CrCo2SN [P4/mmm] was studied in ML-r2SCAN meta-GGA, where its predicted bandgap energy equals 0.00 eV.
Within ML-r2SCAN meta-GGA, CoCuOS [P2₁/m] is found to have a bulk modulus K of 66 GPa.
Within ML-r2SCAN meta-GGA, Cu₄O₁₇P₄SrTi [P42₁2] (remark: without LO-TO splitting) is found to have a highest Γ-point phonon frequency of 1167 cm⁻¹.
glassy ZnO₀.₈₄N₀.₁ was studied in ML-r2SCAN meta-GGA (remark: a learned potential made the glass), where its low-frequency dielectric constant equals 12.5.
Within ML-r2SCAN meta-GGA, glassy Se₅₁Si₂₂As₂₁Sb₆ (remark: a learned potential made the glass) is found to have a low-frequency dielectric constant of 8.7.
Within ML-r2SCAN+rVV10 with HSE06 band edges, a P6₃/mmc C(0001) contact on R-3 ZnPtF₆(01-12) (remark: this method failed a lab check) is found to have a Schottky barrier height for electrons of 0.51 eV.
AgMgZn₆ [P-4m2] was studied in ML-r2SCAN meta-GGA, where its predicted bandgap energy equals 0.00 eV.
Within ML-r2SCAN meta-GGA, As and Pt on each other's sites in AsPtZr [I4₁md] (charge: 0) is found to have an E_f (close antisite pair) of 1.60 eV.
amorphous Ti43Hf39Al18 oxide was studied in ML-r2SCAN meta-GGA (remark: a learned potential made the glass), where its low-frequency dielectric constant equals 20.5.
Within ML-r2SCAN+rVV10, As₂Cs₅PSn [P2₁/c] is found to have a G-modulus of 7.8 GPa.
CdInPSe [Pnnm] was studied in ML-HSE06 hybrid DFT, where its predicted bandgap energy equals 1.37 eV.
Within ML-HSE06+SOC, the interface of GaAs₁₋ₓSbₓ (x = 0.5625) with InₓGa₁₋ₓP (x = 0.875) on Zn₀.₈₁₂₅Mg₀.₁₈₇₅Te(001) (remark: this method failed a lab check) is found to have a valence band offset Ev(first layer) − Ev(second layer) of 0.66 eV.
Within ML-HSE06 hybrid DFT, a hydrogen interstitial defect in fluorite calcium difluoride (remark: further charges may be stable) is found to have a (−/0) thermodynamic transition level above the valence band edge of 6.41 eV.
The (100) surface of LaSbO4 [I41md] was studied in ML-r2SCAN meta-GGA, where its ionisation energy equals 6.54 eV.
AuZn on top of SiGe(110) was studied in ML-r2SCAN with HSE06 band edges (remark: this method failed a lab check), where its Schottky barrier height for electrons equals 0.88 eV.
Fd-3m LiGa(100) on a Pnnm CuSe₂(010) substrate was studied in ML-r2SCAN+rVV10 (remark: this method failed a lab check), where its work of separation equals 1.75 J m-2.
Within ML-r2SCAN meta-GGA, ZrPd5Ga2 [I4/mmm] is found to have an electron-phonon resistivity at 300 K of 20.6 uOhm cm.
MgPd on top of N-terminated diamond(001) was studied in ML-r2SCAN with HSE06 band edges (remark: this method failed a lab check), where its Schottky barrier height for electrons equals 3.33 eV.
Within ML-r2SCAN meta-GGA, EuPd₃ [P6₃/mmc] is found to have a bulk modulus K of 113 GPa.
Within ML-r2SCAN meta-GGA, a-Al₂O₃ with a crystalline WAlC₂ metal gate, with 7 interfacial O atoms per nm² (remark: a learned potential made the glass) is found to have an unrelaxed work of separation of 2.05 J m-2.
Within ML-r2SCAN+rVV10, Sb(0001) in contact with C(111) (diamond type) (remark: this method failed a lab check) is found to have a work of separation of 0.29 J m-2.
Within ML-HSE06 hybrid DFT, RaSrNBr [P63/mcm] is found to have an electronic part of the relative permittivity (εel) of 4.72.
Within ML-r2SCAN+rVV10, amorphous C70Si13H17 at 2.339 g/cm³ (remark: a learned potential made the glass) is found to have a modulus of elasticity in tension of 213 GPa.
Pnma LaYO₃(100) on an I-4 ZnIn₂Se₄(100) substrate was studied in ML-r2SCAN+rVV10 (remark: this method failed a lab check), where its work of separation equals 0.68 J m-2.